A machine-learned model estimated all of the following values to approximate the stated functional; they are not calculations or measurements. Some random noise has been added.

ML-r2SCAN+rVV10 relaxed separation work (lower of the values for leaving the impurity on the film or on the substrate) for Cr (110) in contact with NbN (110) across an interface containing S at 0.62 monolayer coverage (remark: this method has passed no lab check, and failed one on pairs that react): about 1.8 J m-2.
Turning to Ag (111) on B-terminated TaB$_{2}$ (0001) with C impurities at 8.7e14 cm⁻² where the two meet (remark: not checked against measurements), the ML-r2SCAN work of separation amounts to about 1.0 J m-2.
Using ML-r2SCAN+rVV10, we find that the work of adhesion (energy per area to part the interface into relaxed surfaces, leaving the impurity where the energy is lower) for a film of Ir (001) on Ta$_{2}$O$_{5}$ (110) with Ti at 12.3 atoms per nm² at the interface (remark: this method failed a lab check: a work of adhesion's change between two substrates) is 3.3 J m-2.
Method: ML-r2SCAN+rVV10; property: work of separation after relaxation; structure: Ce (111) bonded to C54-structured TiSi$_{2}$ (111) with B impurities at 1.2e15 cm⁻² in between (remark: this method has passed no lab check, and failed one on pairs that react); value: 2.85 J m-2.
For Cu (001) on V-terminated V$_{2}$AlC (0001) with 6.0 atoms of C per square nanometre between them (remark: this method has passed no lab check, and failed one on pairs that react), the ML-r2SCAN+rVV10 relaxed separation work (lower of the values for leaving the impurity on the film or on the substrate) is about 4.2 J m-2.
What does ML-r2SCAN+rVV10 give for the relaxed interfacial work of separation of Ag (111) bonded to Al-terminated Ti$_{2}$AlC (0001) with an amount of C equivalent to 0.67 ML in between (remark: this method has passed no lab check, and failed one on pairs that react)? 0.89 J m-2.
For a system consisting of an overlayer of Mg (0001) on B-terminated MgB$_{2}$ (0001) with H at 1.8 atoms per nm² at the buried interface (remark: not checked against measurements), the ML-r2SCAN relaxed work of separation is 3.6 J m-2.
